RaNi3Mo3O10 (space group P6mm); ML-r2SCAN+U; second-order elastic constant C33: 195 GPa
Y8Te3S9 (space group R3m); ML-r2SCAN+rVV10; second-order elastic constant C33: 74 GPa
Zr2MoO4(PO4)2 (space group Pbcn); ML-r²SCAN; second-order elastic constant C33: 102 GPa
Sc3Se3S (space group C2/m); ML-r2SCAN+rVV10; second-order elastic constant C33: 125 GPa
Ca8Zr2Co (space group C2/m); ML-r²SCAN; second-order elastic constant C33: 45 GPa
In2AgZn3 (space group P4/mmm); ML-r²SCAN; second-order elastic constant C33: 85 GPa
MgHfNb2O8 (space group P-3m1); ML-r²SCAN; second-order elastic constant C33: 115 GPa
HoCo2Ga (space group Pmma); ML-r²SCAN; second-order elastic constant C33: 169 GPa
Cs2RhOI5 (space group Cmcm); ML-r2SCAN+rVV10; second-order elastic constant C33: 23 GPa
YRh5Al4 (space group P4/mmm); ML-r²SCAN; second-order elastic constant C33: 271 GPa
TaPtAl2 (space group P63/mmc); ML-r²SCAN; second-order elastic constant C33: 327 GPa
Zn2Rh3Cu3 (space group Pmmm); ML-r²SCAN; second-order elastic constant C33: 216 GPa